Machine-learning estimates, not calculations

| Formula | Theory | Remark | Work of separation [J/m²] |
|---|---|---|---|
| CsCl-type TbZn(111)/tetragonal Hf2Si(101) | ML-predicted r²SCAN+rVV10 | - | 2.85 |
| I4/m Nb4N5(001) on Pm-3m Ca3PN(100) | ML-predicted r²SCAN+rVV10 | this method failed a lab check: work of separation | 1.96 |
| fluorite-type NiSi2(111)/trigonal SrZn2As2(10-11) | ML-predicted r²SCAN+rVV10 | this method failed a lab check: work of separation | 0.88 |
| hexagonal ZnS(10-10)/rhombohedral KLaO2(0001) | ML-predicted r²SCAN+rVV10 | - | 0.3 |